Predictions of a model fitted to DFT (not calculations):

Calculations on Sr5Zn4Ga4Sn3Pd3 [No. 166] with ML-r²SCAN yield a Young's modulus of 74 GPa. With ML-GGA-PBEsol, we obtain for U5Bi6 [No. 164] a Young's modulus of 70 GPa. With ML-r²SCAN, we obtain for Zr5Ir2 [No. 15] a Young's modulus of 98 GPa. Calculations on TiMo2Rh [Immm] with ML-r²SCAN yield a Young's modulus of 264 GPa. Calculations on LuMnFeB6 [No. 55] with ML-r²SCAN yield a Young's modulus of 473 GPa. Calculations on Mg2Nb2Al3V2O14 [I-4] with ML-r²SCAN+U yield a Young's modulus of 232 GPa. Calculations on Os2Sr5Al [No. 35] with ML-r²SCAN yield a Young's modulus of 33 GPa. Calculations on ZrTiS [No. 129] with ML-r²SCAN+D4 yield a Young's modulus of 181 GPa. With ML-r²SCAN, we obtain for Ag3GaSe4 [No. 2] a Young's modulus of 33 GPa. With ML-r²SCAN, we obtain for Cu3O2 [No. 166] a Young's modulus of 32 GPa. With ML-r²SCAN, we obtain for Sr2Ca4SbAs3 [P-4m2] a Young's modulus of 45 GPa. With ML-r²SCAN, we obtain for Tl2CeU3O12 [No. 166] a Young's modulus of 80 GPa. Calculations on ThMg2MnO6 [No. 146] with ML-r²SCAN yield a Young's modulus of 212 GPa. With ML-r²SCAN, we obtain for HfNiBi [F-43m] a Young's modulus of 112 GPa. Calculations on PdBaSbAs [No. 9] with ML-r²SCAN+rVV10 yield a Young's modulus of 61 GPa. With ML-r²SCAN, we obtain for Hf9Sc9Ga4Pb2C12 [No. 1] a Young's modulus of 213 GPa. With ML-r²SCAN, we obtain for Ta4CoSi [Cmme] a Young's modulus of 308 GPa. Calculations on RhNbSe4 [No. 8] with ML-r²SCAN+rVV10 yield a Young's modulus of 57 GPa. Calculations on YBiSe3 [P21/m] with ML-r²SCAN+rVV10 yield a Young's modulus of 43 GPa. With ML-r²SCAN, we obtain for Ra7Ba25S32 [No. 187] a Young's modulus of 56 GPa. Calculations on RuSF2 [P-1] with ML-r²SCAN+rVV10 yield a Young's modulus of 71 GPa. Calculations on V3Cr6Mo3Rh4 [No. 216] with ML-r²SCAN yield a Young's modulus of 241 GPa. With ML-r²SCAN, we obtain for TbPtS [No. 198] a Young's modulus of 79 GPa. Calculations on MgGeWO6 [No. 33] with ML-r²SCAN yield a Young's modulus of 251 GPa.